Neural-network predictions for known or invented materials (not calculations):

| crystal | space group | system | method | result |
|---|---|---|---|---|
| Y2AuC | P4/mmm | - | ML-r2SCAN | bulk modulus 100 GPa |
| MgZn2Co4PtRh7 | P-3m1 | - | ML-r2SCAN | estimated band gap 0.00 eV |
| Cs3Ta2AsS11 | Cc | - | ML-r2SCAN+rVV10 | mean electron effective mass 3.1 electron masses |
| La6ZnSi2 | P-62m | (11-21) surface | ML-RPBE | adsorption energy of O by RPBE -3.22 eV |